Estimates from a network trained on simulations for materials that may not exist (not first-principles results):

[ML-GW (G0W0@HSE06)] Sr2BeHfS5 (#156): predicted VBM–CBM gap = 2.09 eV
[ML-DFT-HSE06] Al9O(TeO6)4(OH) (#8), (0 1 0) surface plane, from the bulk band edges: ionisation energy = 8.69 eV
[ML-DFT-r2SCAN] Na5LaW4O16 (#88): κL (avg., isotopically pure, 300 K, r2SCAN-BTE) = 1.01 W/(m·K)
[ML-r2SCAN+rVV10] HgI2 (Cmc21): bulk elastic modulus = 12.2 GPa
[ML-r2SCAN+rVV10] Ge10H8Sn4 (#2): electron effective mass = 0.252 mₑ
[ML-r2SCAN+rVV10] cubic GdSb(100) on top of cubic HfN(100) (remark: this method failed a lab check): interfacial work of separation = 1.36 J m⁻²
[ML-r2SCAN+rVV10] LiScSi3C4 (#2), (-2 1 1) surface plane: ionisation energy = 4.25 eV
[ML-DFT-HSE06] Cu2CoGe3(VO4)6 (#1): predicted VBM–CBM gap = 2.43 eV